* Ag2SbPS4 in Cm, no. 8: ML-r2SCAN meta-GGA hole eff. mass 0.93 m_e
* Rb2Sc2HfTe6 in C2/m, neutral Te vacancy, Te-rich: ML-r²SCAN+rVV10 energy of formation 3.58 eV
* TiC/AlGaAs2(001) interface: ML-r²SCAN with HSE06 band edges (remark: this method failed a lab check) Schottky barrier Φ_n 0.66 eV
* (11-20) Mg7Si6ZrF42 surface in R-3, no. 148: ML-r2SCAN meta-GGA ionisation energy 9.82 eV
* MoSi2(101) on RbYS2(10-14): ML-r²SCAN+rVV10 with HSE06 band edges (remark: this method failed a lab check) Schottky barrier Φ_n 0.99 eV
* C20H18OS in P2_1, no. 4: ML-HSE06 hybrid DFT electronic dielectric constant 3.00
* MnInO(AsO4) in Cc: ML-r²SCAN+U m_e* 0.35 m_e
* GdAlO3(110) on top of BiSb(0001) (P6_3/mmc): ML-r²SCAN+rVV10 (remark: this method failed a lab check) work of separation W_sep 0.44 J m⁻²
* Fr3TlAs2 in Ibam, no. 72: ML-HSE06 with spin-orbit coupling estimated band gap E_g 0.47 eV
* Sc3Rh2Al9 in Immm, no. 71: ML-r2SCAN meta-GGA ΔH_f -0.66 eV/atom
* BaZr0.5Ti0.5O3/LaAl0.75In0.25O3 heterostructure on La0.5Bi0.5GaO3(001): an ML model of a dielectric-dependent hybrid + SOC (remark: this method failed a lab check) band offset CBM(LaAl0.75In0.25O3) − CBM(BaZr0.5Ti0.5O3) 2.15 eV
* amorphous CaO-HfO2 (25 mol% HfO2, balance CaO): ML-r2SCAN meta-GGA (remark: a learned potential made the glass) zero-frequency dielectric constant 14.9
* Bi6GeTe10 in R-3m, no. 166: ML-r²SCAN+rVV10 modulus of elasticity in shear 21.0 GPa
* Ca3Sb in Pm-3m, no. 221: ML-DFT (PBEsol) room-temperature resistivity 40.8 micro-ohm cm
* interface between Zr3Mo and a-HfSiO4: ML-r2SCAN meta-GGA (remark: a learned potential made the glass) unrelaxed work of separation 2.71 J m⁻²
* LiCoSbO4 in Imma, no. 74: ML-DD-RSH-CAM with spin-orbit coupling estimated band gap E_g 4.44 eV
* U2Ru6B in Fm-3m, no. 225: ML-r2SCAN meta-GGA compression modulus 243 GPa
* TlAgTeF6 in P3, no. 143: ML-r2SCAN meta-GGA m_e* 1.30 m_e
* amorphous La2O3-Al2O3-ZrO2 (33.6 mol% Al2O3 and 18.2 mol% ZrO2, balance La2O3): ML-r²SCAN+rVV10 (remark: a learned potential made the glass) formation energy -3.57 eV/atom
* (11-20) TbGaO3 surface in P6_3cm, no. 185: ML-r2SCAN meta-GGA (remark: 4f levels left out) ionisation energy 6.13 eV
* Fm-3m LiCl(100) on I41/a BaMoO4(112), fit 2: ML-r²SCAN+rVV10 (remark: this method failed a lab check) work of separation W_sep 0.53 J m⁻²
* InBr3 in P6_3/mcm, no. 193: ML-r²SCAN+rVV10 modulus of elasticity in shear 7.8 GPa
* (101) CaCoRuC2 surface in P4/nmm, no. 129: ML-r²SCAN+rVV10 work function 2.79 eV
* CuZn2GaS4 in I-42m, no. 121, Mg_{Cu} center: ML-HSE06 hybrid DFT (remark: further charges may be stable) (+/0) defect level above the top of the valence band 2.61 eV